The ML-estimated enthalpy of formation of AgNpO3 at room temperature is -2.35 eV/atom.